Surrogate-model predictions

bixbyite In2O3 in Ia-3, Al_In-As_O complex by ML-predicted HSE06 -> binding energy evaluated at mid-gap 1.25 eV
diamond cubic Si, vacancy left by a missing Si atom immediately neighbouring the Ni interstitial by ML-HSE06 -> binding energy (attraction positive) for v_Si(+1) + Ni_i(0) → v_Si–Ni_i(+1) 1.3 eV
theta-Al2O3 in C2/m, H at an interstitial site and Se occupying one O site on neighbouring sites by ML-HSE06 -> binding energy (Fermi level at the conduction band's bottom) 0.2 eV
hexagonal La2O3 in P-3m1, Zr substituting for La immediately neighbouring a single Na atom replacing La by estimated HSE06 -> binding energy (attraction positive) for Na_La(0) + Zr_La(+1) → Na_La–Zr_La(+1) 0.57 eV
monoclinic ZrO2, Nb atom occupying a Zr site next to interstitial Li by ML-HSE06 -> binding energy (positive if they attract) (Nb_Zr(+1) + Li_i(+1) → Nb_Zr–Li_i(+2)) -0.05 eV
polar orthorhombic HfO2, Re replacing a Hf atom paired with W replacing a Hf atom by ML-HSE06 -> pair binding energy for a Fermi level at mid-gap 0.07 eV
4H-SiC, As_Si-Y_C pair by ML-estimated HSE06 -> binding energy (positive if they attract) (As_Si(+1) + Y_C(+1) → As_Si–Y_C(+2)) 0.45 eV
hexagonal GaN, As_N-Y_Ga complex by estimated HSE06 -> binding energy evaluated at mid-gap -0.37 eV
2H-MoS2, Be-on-Mo substitution paired with the F_S substitutional defect at nearest-neighbour distance by ML-HSE06 -> charge-neutral pair binding energy 1.88 eV
beta-Si3N4, substitutional S on the N sublattice next to an extra, interstitial K atom by ML-estimated HSE06 -> charge-conserving binding energy for S_N(+1) + K_i(+1) → S_N–K_i(+2) -0.51 eV
wurtzite ZnO, phosphorus at an oxygen site next to a tin atom occupying a zinc site by ML-predicted HSE06 -> binding energy of the complex formed via P_O(-1) + Sn_Zn(+2) → P_O–Sn_Zn(+1) 1.64 eV
HfZrO4 in Pc, single Al atom replacing Hf and S on the O sublattice on neighbouring sites, an ordered alloy by ML-HSE06 -> binding energy with the Fermi level at mid-gap 1.08 eV
bulk 2H-WSe2, Sc on W's site next to Zn on W's site by estimated HSE06 -> binding energy (positive if they attract) (Sc_W(0) + Zn_W(0) → Sc_W–Zn_W(0)) 1 eV
monoclinic Ga2O3, complex of Be on the Ga site and a Sc atom occupying a Ga site by ML-estimated HSE06 -> complex binding energy for total charge +1 0.15 eV
rutile TiO2 in P42/mnm, Cu interstitial beside an O vacancy by ML-predicted HSE06 -> fixed-charge binding energy (q = +4) 0.1 eV
rutile SnO2, nearest-neighbor pair of an extra, interstitial Cu atom and substitutional Mg on the Sn sublattice by surrogate HSE06 -> complex binding energy with E_F at the valence band's top 1.07 eV
zinc-blende InP in F-43m, nearest-neighbor pair of Zn substituting for In and Al at an In site by surrogate HSE06 -> binding energy (attraction positive) for Al_In(0) + Zn_In(-1) → Al_In–Zn_In(-1) -0.03 eV
zinc-blende GaP, Ta-on-Ga substitution immediately neighbouring Zn substituting for Ga by ML-HSE06 -> binding energy (positive if they attract) (Ta_Ga(0) + Zn_Ga(-1) → Ta_Ga–Zn_Ga(-1)) 0.09 eV
cubic GaAs, Na_Ga-Se_As complex by ML-predicted HSE06 -> binding energy when E_F lies at the valence band's top 0.76 eV
cubic Y2O3 in Ia-3, O at an interstitial site and Be on the Y sublattice on neighbouring sites by ML-predicted HSE06 -> binding energy for all-neutral constituents 0.99 eV
bulk 2H-WS2, one Cr atom in an interstitial position and one Mn atom in place of a host W atom on neighbouring sites by ML-HSE06 -> binding energy for all-neutral constituents 0.9 eV
rhombohedral LaAlO3 in R-3c, Br_O-Ti_Al pair by estimated HSE06 -> charge-conserving binding energy for Br_O(+3) + Ti_Al(+1) → Br_O–Ti_Al(+4) -0.29 eV
litharge-type SnO, single S atom replacing O immediately neighbouring the Na_Sn substitutional defect by ML-predicted HSE06 -> energy lowering upon pairing, Na_Sn(-1) + S_O(0) + h⁺ → Na_Sn–S_O(0) 0.34 eV
zinc-blende CdTe, N on the Te site beside Ag on the Cd site by surrogate HSE06 -> reaction energy gain for Ag_Cd(0) + N_Te(-1) → Ag_Cd–N_Te(-1) 0.07 eV